Machine-learning estimates, not calculations

monoclinic HfO2 (space group P21/c), interstitial C next to interstitial vanadium (V, which isn't a vacancy) by ML-HSE -> binding energy (positive if they attract) (C_i(0) + vanadium_i(+1) → C_i–vanadium_i(+1)) 1.89 eV
4H-SiC (space group P63mc), vacancy of C next to interstitial F by ML-predicted HSE (remark: shallow levels aren't counted) -> transition level above valence band (0/-1) 2.34 eV